Neural-network predictions for possibly hypothetical materials (not simulated directly).

compound  space group  system  theory  energy cost of swapping two nearby atoms [eV]
tetragonal Cs8Ag  I4/m  paired Ag-on-Cs and Cs-on-Ag antisites, charge: 0  ML-r2SCAN  0.81
YRh2  Fd-3m  Rh and Y on each other's sites, charge: 0  ML-r2SCAN  3.56
ZnIn4Ga3  C2/m  Ga and In on each other's sites, charge: 0  ML-r2SCAN  0.04
Al2SiB2  Pnma  Si and B on each other's sites, charge: 0  ML-r2SCAN  2.11
Ca2Cu7Sb14Au35  P6mm  Au and Sb on each other's sites, charge: 0  ML-r2SCAN  0.54
orthorhombic HfSiF8  Aea2  paired Si-on-F and F-on-Si antisites, charge: 0  ML-r2SCAN  7.80
tetragonal Zr2CoAg  P4/mmm  paired Zr-on-Ag and Ag-on-Zr antisites, charge: 0  ML-r2SCAN  1.47
Hf3CuGa3  C2/m  Cu and Ga on each other's sites, charge: 0  ML-r2SCAN  0.37
tetragonal Y5AlSe4  I4/m  paired Y-on-Al and Al-on-Y antisites, charge: 0  ML-r2SCAN  4.88
tetragonal Mg2IrH5  I4mm  paired Ir-on-H and H-on-Ir antisites, charge: 0  ML-r²SCAN+rVV10  2.84
cubic Sc4Al8Sb6As3P3  P-43m  paired P-on-Sb and Sb-on-P antisites, charge: 0  ML-r²SCAN+rVV10  -0.17
orthorhombic GaSi2  Imm2  paired Ga-on-Si and Si-on-Ga antisites, charge: 0  ML-r2SCAN  0.17